Hf3Ge2 on AlN(0001); ML-r²SCAN; interfacial energy per unit area (γ$_{int}$): 2.13 J/m^2